Surrogate-model predictions for real and hypothetical materials (not calculations):

Q: What does ML-DD-RSH-CAM give for substitutional P on the Si site in Hf2V2Cd7Si2O20 in P21/c (remark: further charges may be stable)?
A: The transition level ε(+/0) measured from the VBM is 3.94 eV.

Q: What does ML-DFT-r2SCAN give for Nb2SO6 in P42/n?
A: The formation energy is -2.23 eV atom⁻¹.

Task: estimate the ML-r2SCAN with hybrid band edges result for amorphous Hf0.9Ga0.1O1.95 on GaN (remark: a learned potential made the glass; this method failed a lab check).
Answer: conduction-band offset ΔEc (Hf0.9Ga0.1O1.95 relative to GaN) 1.82 eV

Task: estimate the ML-r2SCAN+rVV10 with HSE06 band edges result for N on Se's site in InSe in P63/mmc (in the growth that favours it most) (remark: further charges may be stable).
Answer: defect formation energy at mid-gap 2.47 eV

Task: estimate the ML-r2SCAN+rVV10 result for the HfNBr bilayer (remark: this method failed a lab check).
Answer: work of separation 0.254 J m⁻²

Task: estimate the ML-DFT-r2SCAN result for a (001) slab of titanium rhenium silicide (Ti2ReSi) in P42/n.
Answer: electron work function 4.19 eV

Task: estimate the ML-DFT-r2SCAN result for a solid solution of boron in nickel at a temperature of 400 K.
Answer: intergranular segregation free energy -1.62 eV

Q: What does ML-DFT-r2SCAN give for Ag2CdSiO4 in Pc?
A: The effective mass of holes is 4.4 m0.

Task: estimate the ML-DFT-r2SCAN result for Fr3Bi(PO4)2 in P-4m2.
Answer: estimated band gap Eg 3.83 eV

Q: What does ML-r2SCAN+rVV10 give for the (001) surface of Mn3AsTe2 in Cmc21?
A: The surface energy σ is 0.42 J m⁻².

Task: estimate the ML-DFT-r2SCAN result for Hf3GeP2 in I4/mmm.
Answer: estimated band gap Eg 0.00 eV

Task: estimate the ML-DFT-HSE06 result for calcium manganese oxide (Ca3MnO4) in Ibca.
Answer: estimated band gap Eg 4.18 eV

Task: estimate the ML-DFT-r2SCAN result for glassy Ta–Ba–O (23.6 at.% Ta, 8.7 at.% Ba and 67.7 at.% O) (remark: a learned potential made the glass).
Answer: static dielectric constant 16.3

Q: What does ML-r2SCAN+U give for strontium zirconium titanium oxide (Sr3Zr2TiO9) in P3?
A: The estimated band gap Eg is 3.36 eV.

Task: estimate the ML-r2SCAN+U and HSE06 result for gallium titanium oxide (Ga2Ti2O7) in C2/c.
Answer: static εr 11.9

Q: What does ML-r2SCAN+rVV10 give for glassy Zn–Bi–In–Hf–O (16 at.% Zn, 13 at.% Bi, 7.1 at.% In, 5.9 at.% Hf and 58 at.% O) (remark: a learned potential made the glass)?
A: The modulus of elasticity in tension is 74 GPa.

Task: estimate the ML-DFT-HSE06 result for francium palladium bromide (FrPd2Br5) in P-1.
Answer: estimated band gap Eg 2.29 eV

Q: What does ML-DFT-r2SCAN give for the (10-10) surface of TaSi4N7 in P63mc?
A: The IP is 5.82 eV.

Q: What does ML-r2SCAN with HSE06 band edges give for a Zr self-interstitial in zirconium orthosilicate in I41/a (defect formation energy minimized over growth conditions) (remark: further charges may be stable)?
A: The defect formation energy at mid-gap is 4.13 eV.

Q: What does ML-DFT-HSE06 give for amorphous Si50Sr29Al21 oxide (remark: a learned potential made the glass)?
A: The estimated band gap including tail states is 5.43 eV.

Task: estimate the ML-r2SCAN+rVV10 result for glassy Si–Y–Al–O (26.4 at.% Si, 6.9 at.% Y, 1.4 at.% Al and 65.3 at.% O) (remark: a learned potential made the glass).
Answer: energy of formation -3.14 eV atom⁻¹

Task: estimate the ML-r2SCAN on a learned potential's paths result for migration of the Zn vacancy in Zn3P6O11 in P-3m1 (ion charge: 2, path: the easiest).
Answer: migration barrier 0.97 eV

Q: What does ML-DFT-HSE06 give for amorphous Si60Ta40 oxynitride with 37% N (remark: a learned potential made the glass)?
A: The estimated band gap including tail states is 3.24 eV.

Q: What does ML-r2SCAN+rVV10 and HSE06 give for niobium rhodium oxide (Nb7RhO24) in C2/m?
A: The clamped-ion dielectric permittivity ε(∞) is 5.20.

Q: What does ML-DFT-HSE06 give for bismuth copper osmium sulfide (Bi2CuOsS8) in P-1?
A: The estimated band gap Eg is 0.07 eV.

Task: estimate the ML-r2SCAN+rVV10 with HSE06 band edges result for TiAl (101) on a rock salt-structured NaF (001) substrate.
Answer: electron Schottky barrier 2.47 eV

Task: estimate the ML model of a learned potential result for amorphous Ge20Ga15Te50Se15.
Answer: density 5.13 g cm⁻³

Q: What does ML-r2SCAN+rVV10 give for the fcc Rh (100)/cubic SrMnO3 (100) interface (remark: this method failed a lab check)?
A: The work of separation is 3.26 J m⁻².

Task: estimate the ML-DFT-HSE06 result for francium aluminum rhenium fluoride (Fr3AlRe3F21) in P1.
Answer: clamped-ion dielectric permittivity ε(∞) 2.16

Q: What does ML-HSE06 + spin-orbit coupling give for the ZnTe/InP interface, pseudomorphic on In0.5Al0.5As(001) (remark: this method failed a lab check)?
A: The conduction-band edge of InP above that of ZnTe is -1.12 eV.

Task: estimate the ML-DFT-r2SCAN result for a (100) slab of barium yttrium zinc oxide (Ba3Y8ZnO16) in P-4m2.
Answer: surface energy σ 1.11 J m⁻²

Q: What does ML-r2SCAN+rVV10 give for CsAgI2 in Pcca?
A: The effective mass of holes is 1.60 m0.